Task: estimate the ML-DFT-HSE06 result for Mg3GaAlSe6 [R3, #146].
Answer: estimated E_gap 2.74 eV

Q: What does ML-DFT-HSE06 give for calcium zirconium borate (CaZr(BO3)2) [R-3c, #167]?
A: The estimated E_gap is 6.44 eV.

Q: What does ML-DFT-HSE06 give for CsTlSe2 [Pmc2_1, #26]?
A: The estimated E_gap is 1.42 eV.

Task: estimate the ML-DD-RSH-CAM with spin-orbit coupling result for perovskite strontium cerium oxide.
Answer: estimated E_gap 5.44 eV

Task: estimate the ML-DFT-HSE06 result for Na3PaNp2N6 [C2/m].
Answer: estimated E_gap 2.09 eV

Q: What does ML-DFT-HSE06 give for MnGeO [Imm2]?
A: The estimated E_gap is 0.00 eV.

Task: estimate the ML model of an optimally tuned hybrid with spin-orbit coupling result for Na12Th2Sn3Se12S4 [P-42_1c, #114].
Answer: estimated E_gap 3.41 eV

Task: estimate the ML-DFT-HSE06 result for tetragonal CsAgCl2.
Answer: estimated E_gap 3.71 eV

Q: What does ML-DFT-HSE06 give for C15H10BrFS [I-4, #82]?
A: The estimated E_gap is 4.06 eV.

Task: estimate the ML-GW (G0W0@r²SCAN) result for Mn2ZnGeC6N10 [C2].
Answer: estimated E_gap 4.20 eV

Task: estimate the ML-DFT-HSE06 result for LaHS [P-6m2, #187].
Answer: estimated E_gap 2.82 eV

Task: estimate the ML-DFT-HSE06 result for MnSb2SiO6 [P-1, #2].
Answer: estimated E_gap 3.41 eV